Estimates, from a fitted model

Columns: ML-estimated enthalpy of formation [eV/atom]; ML-estimated thermal conductivity [W/(m K)]; ML-estimated volume per atom V₀ [Å^3]; ML-estimated shear modulus μ [GPa]
Pd3Yb5: -0.72, 9, 24.9, 18.0
P4Sc: -0.68, 6.8, 18.15, 48.2
CrO8Sr5: -2.9, 2.0, 15.33, 43.6
MoO4: -1.3, 3.2, 15.38, 12.4
Zn3Pb2: 0.05, 18, 22.0, 16.2
O4PrRe: -2.6, 2.8, 12.88, 67
Ga4O7Zn: -2.2, 8, 11.40, 60
In3RuSc8 (P63mc, #186): -0.52, 2.2, 22.1, 41.8
NbNiSn: -0.29, 6.7, 17.20, 64
W6H5: 0.11, 45, 9.59, 117
Sb2Tc2Te7: -0.17, 1.2, 28.6, 16.2
BHf2: -0.56, 29, 15.99, 98
Li0.2K0.8TbO2: -3.1, 2.5, 15.98, 46.4
SbOI: -0.9, 1.5, 25.4, 15.2
I6MnRb4 (R-3c, #167): -1.5, 0.65, 44.4, 6.2
Cu2FeO4Sn: -1.3, 4.1, 12.65, 37.3
NbAl1.8Cu0.2: -0.41, 15, 15.94, 91
Cl2La3PSe5: -1.9, 0.9, 26.6, 22.2
V2.85S0.15Si: -0.53, 10, 13.19, 91
H2Rh: 0.00, 33, 6.83, 49.5
Na2O2Pd: -1.3, 4.2, 13.22, 33.5
CeS4Si: -1.6, 1.6, 23.1, 23.7
FeS4W: -0.58, 5.9, 18.94, 28.3
FeMo3: 0.03, 16, 14.59, 107
CrPRh: -0.66, 5.4, 13.19, 87
HoPS4: -1.2, 2.0, 22.7, 21.1
CoRb4: 0.17, 16, 65.3, 1.51
cesium dibromoiodate(I) (CsIBr2): -1.2, 0.41, 39.3, 4.81
Ti0.98Si0.02N (Fm-3m): -1.8, 51, 9.60, 190
Gd0.15Pr0.85B5.87: -0.49, 48, 10.16, 106
BBrO: -1.7, 4.6, 21.0, 8.5
Li7CrP2O10: -2.6, 2.5, 9.61, 48.1